| Compound | Space group | Functional | αs (opaque sample) [%] |
|---|---|---|---|
| AgZn8 | C2/m, no. 12 | ML-r2SCAN meta-GGA | 19.9 |
| Nd6Y13Au4 | Im-3m, no. 229 | ML-r2SCAN meta-GGA | 41.7 |